Learned estimates of DFT results (not first-principles results)

* (Tb,Dy)Ox-inserted amorphous SiO2/HfO2 (inserted cations: 50% Tb, 50% Dy): ML-DFT-r2SCAN (remark: a learned potential made the glass; this method failed a lab check; the HfO2 is largely crystalline) change in threshold voltage -0.400 V
* NbPtSi on AlSb(110): ML-DFT-r2SCAN interface energy E_int 0.86 J m⁻²
* non-crystalline Se0.46As0.22Ge0.22Sb0.1: ML-DFT-r2SCAN (remark: a learned potential made the glass) DC dielectric constant 14.6
* MgAl2SiAs4 (space group No. 121), V(As) center: ML-DD-RSH-CAM (remark: further charges may be stable) (0/+) donor level above the valence band 1.22 eV